These calculated values have been blurred a little, so none is exact.

The entry for Be_Ge or Be_Si at the Ge/Si(111) interface (1.95×10¹⁴ cm⁻²) records the approximate HSE06 hybrid DFT segregation energy relative to bulk silicon as -1.22 eV.
Approximate HSE06 hybrid DFT predicts the ΔE_seg (InP bulk → interface) for Ga- or In-site Ge at the In0.5Ga0.5As-on-InP(001) interface (1.43×10¹⁴ cm⁻²) to be about -0.2 eV.
According to approximate HSE06 hybrid DFT, the segregation energy relative to bulk germanium for Na_i at the Ge/Si0.25Ge0.75(001) heterointerface (1.59×10¹⁴ cm⁻²) (remark: the alloy is an ordered stand-in) equals about 0.0 eV.
Checked the approximate HSE06 hybrid DFT ΔE_seg (GaN bulk → interface) for the Al0.25Ga0.75N/GaN(0001) heterojunction with an interfacial Cu interstitial (2.85×10¹⁴ cm⁻²) and got about -0.1 eV.
According to approximate HSE06 hybrid DFT, the ΔE_seg (In0.5Ga0.5As bulk → interface) for As- or P-site Bi at the In0.5Ga0.5As-on-InP(001) interface (1.43×10¹⁴ cm⁻²) equals about 0.08 eV.
Going by approximate r2SCAN meta-GGA, the segregation energy relative to bulk silicon for Sb substituting for Ge or Si at the Si0.5Ge0.5/Si(110) heterointerface (0.6×10¹⁴ cm⁻²) (remark: the alloy is an ordered stand-in) should be 0.02 eV.
In the case of N_Ge or N_Si at the Ge/Si(110) interface (1.59×10¹⁴ cm⁻²) (remark: another sort of site lies lower), the segregation energy relative to bulk germanium from approximate HSE06 hybrid DFT is about -0.6 eV.
Property: ΔE_seg (Al0.5Ga0.5As bulk → interface); system: interfacial As-site Te in the Al0.5Ga0.5As/GaAs(001) heterostructure (0.78×10¹⁴ cm⁻²); approximate r2SCAN meta-GGA value: about -0.02 eV.
Turning to C in place of Ge or Si at the interface of Si0.5Ge0.5 on Si(111) (0.65×10¹⁴ per cm²) (remark: the alloy is an ordered stand-in), the approximate r2SCAN meta-GGA ΔE_seg (Si0.5Ge0.5 bulk → interface) amounts to -0.18 eV.
The approximate r2SCAN meta-GGA ΔE_seg (Si0.75Ge0.25 bulk → interface) for Se_Ge or Se_Si at the interface between Si and the Si0.75Ge0.25(001) substrate (1.66×10¹⁴ cm⁻²) (remark: the alloy is an ordered stand-in) is -0.07 eV.
Note that the approximate r2SCAN meta-GGA segregation energy relative to bulk germanium for substitutional Al on the Ge site at the GaAs/Ge(001) interface (1.55×10¹⁴ cm⁻²) is about -0.71 eV.
The value we adopt for the approximate HSE06 hybrid DFT ΔE_seg (In0.25Ga0.75As bulk → interface) of interfacial As-site Sb in the In0.25Ga0.75As/GaAs(001) heterostructure (1.56×10¹⁴ cm⁻²) is -0.05 eV.
Note that the approximate r2SCAN meta-GGA segregation energy relative to bulk silicon for substitutional As on the Si site at the GaP/Si(001) interface (1.69×10¹⁴ cm⁻²) is about -0.21 eV.
Property: ΔE_seg (GaN bulk → interface); system: Al- or Ga-site Sc at the AlN-on-GaN(0001) interface (2.85×10¹⁴ cm⁻²); approximate HSE06 hybrid DFT value: about -0.12 eV.
The approximate r2SCAN meta-GGA value of the ΔE_seg (Si0.75Ge0.25 bulk → interface) for Be_Ge or Be_Si at the interface between Si and the Si0.75Ge0.25(001) substrate (0.83×10¹⁴ cm⁻²) (remark: the alloy is an ordered stand-in) is -0.02 eV.
Modelling Al in place of Ga or In at the interface of In0.25Ga0.75N on GaN(0001) (2.85×10¹⁴ per cm²) with approximate r2SCAN meta-GGA, one finds that the ΔE_seg (In0.25Ga0.75N bulk → interface) is 0.01 eV.
Evaluating the ΔE_seg (GaSb bulk → interface) for interfacial Sb-site Te in the InAs/GaSb(001) heterostructure (1.33×10¹⁴ cm⁻²) with approximate r2SCAN meta-GGA gives -0.14 eV.
